Estimates from a network trained on simulations for known or invented materials (not calculations):

[ML-r2SCAN+rVV10 with HSE06 band edges] trigonal Se (space group P3121), interstitial Se (Se_i), in the growth that favours it most (remark: further charges may be stable): formation energy for EF in the middle of the band gap = 1.32 eV
[ML-r2SCAN+rVV10 with HSE06 band edges] monolayer antimonene on Sn(101) (remark: this method failed a lab check): n-SBH = 0.74 eV
[ML-r²SCAN] NaNiNbO4 (space group P4322), (110) surface: surface energy σ = 0.86 J m⁻²
[ML-HSE06 + SOC] junction between In0.3125Al0.6875As0.1875P0.8125 and AlP0.5Sb0.5, pseudomorphic on GaAs(001) (remark: this method failed a lab check): barrier height for electrons going from In0.3125Al0.6875As0.1875P0.8125 to AlSb0.5P0.5 = -0.05 eV
[ML-r²SCAN] tetragonal Nb2ZrNi4Bi2Sb2 (space group I-42m), at 300 K: kL (no isotope scattering) = 7.5 W/mK
[ML-r2SCAN+rVV10 with HSE06 band edges] cubic Li2S(110)/rhombohedral RbDyS2(10-11) interface (remark: 4f levels left out): barrier height for holes going from Li2S to RbDyS2 = -0.01 eV
[ML-r2SCAN+rVV10] orthorhombic CaYO(BO3) (space group Pnma): me* = 0.60 m_0
[ML-HSE06] rhombohedral Na3Ag3W2O6F6 (space group R-3), Sb atom occupying a F lattice site (Sb_F) (remark: further charges may be stable): (0/−) defect level above the top of the valence band = 2.17 eV
[ML-r²SCAN] orthorhombic Ti5Si2 (space group Ibam), neutral vacancy on the Ti sublattice (V_Ti), Ti-rich: ΔEf = 1.74 eV
[ML-r²SCAN] trigonal K3Ba6As3W2O21 (space group P3m1): ε_elec from r2SCAN = 3.43
[ML-r2SCAN+rVV10 and PBEsol+U] MnV2O6 (space group C2/m): εs = 21.3
[an ML model of the study of adsorption in HSE06 (starting from r2SCAN+rVV10's structures)] orthorhombic Ba6AlCd2Ga2Te11(112) slab (space group Immm): Ead of O using HSE06 = -0.54 eV
[an ML model of a dielectric-dependent hybrid + SOC] junction between NaTaO3 and KTaO3, pseudomorphic on Sr0.5Pb0.5ZrO3(001) (remark: this method failed a lab check): barrier height for holes going from NaTaO3 to KTaO3 = 0.02 eV
[an ML model of the study of adsorption in HSE06 (starting from r2SCAN+rVV10's structures)] orthorhombic CuAuIn2S4(010) slab (space group Fmm2): Ead of O using HSE06 = 2.34 eV
[ML-r²SCAN] Pd, single zinc impurity atom: E_sol relative to the pure solute element = -1.49 eV
[ML-r2SCAN+rVV10] orthorhombic U3Cu8Ag3Pt4 (space group Cmmm): predicted bandgap energy = 0.00 eV